LuAc2AlO6 (R-3), at 300 K by ML-DFT-r2SCAN => lattice contribution to thermal conductivity in the isotopically pure limit 2.8 W/m-K
Na5Fe3F14 (P21/c), at 300 K by ML-r2SCAN+U => lattice contribution to thermal conductivity in the isotopically pure limit 1.0 W/m-K
Ba6CdZnO8 (P63/mmc), at 300 K by ML-DFT-r2SCAN => lattice contribution to thermal conductivity in the isotopically pure limit 1.7 W/m-K
Y3MnGa13Se3S16 (C2/m), at 300 K by ML-DFT-r2SCAN => lattice contribution to thermal conductivity in the isotopically pure limit 4 W/m-K